Machine-learning estimates, not calculations

## monoclinic HfO2 (space group P21/c), Ba on Hf's site next to interstitial N
surrogate DFT-HSE06 results
remark: shallow levels aren't counted
(3+/+) thermodynamic transition level above the valence band edge: 0.85 eV